Estimates, from a fitted model

Table. ML-estimated energy of formation [eV per atom].
SbF5: -2.26
MnRu3: -0.04
Zr1.69Ti0.31Se4: -1.44
BeFe2O4 (space group Pnma): -2.07
Cs6Al3Sb4Cl27: -1.66
SiB: -0.07
Mn(AsS3)2: -0.30
Gd3Ni2Al3O11: -3.16
Zn(PSe2)2: -0.31
RbPd2Cl5: -1.09
AgNH2: 0.08
Ti3V: -0.01
Ti4Sn: -0.30
Li4BrO4F: -1.58
TbTi6: -0.02
BaSO3: -2.48